Estimates, from a fitted model

Columns: ML-estimated atomic volume [Å^3]; ML-estimated bulk modulus [gigapascals]
CsNdAs2O7 is 16.9 48
ScClO is 17.9 43
SnSe16Br4 is 30 14
Ba3MoS33Te3W8 is 25 23
C11H4F3CsMo is 13.5 14
KZr2ZnF11 is 14.6 40
Rb3Nb2HgSe11 is 30 19
K0.9Li0.1SbO3 is 15.0 72